Learned estimates of DFT results for real and hypothetical materials.

crystal; symmetry; case; functional; result
tetragonal Pd6Cu5Bi; P4/mmm; (111) slab; ML-RPBE; adsorption energy of CO calculated with the RPBE functional -1.26 eV
CrMn2C; Cmcm; (010) surface; an ML model of the study of adsorption in HSE06 (starting from r2SCAN's structures); HSE06 adsorption energy of H -0.72 eV
BaHf3Ti3AlSn; P-62m; (11-21) surface; ML-RPBE; adsorption energy of CO calculated with the RPBE functional -2.80 eV
cubic Ir4Pt3Ag; Im-3m; (110) slab; ML-RPBE; E_ads(H) from RPBE -0.47 eV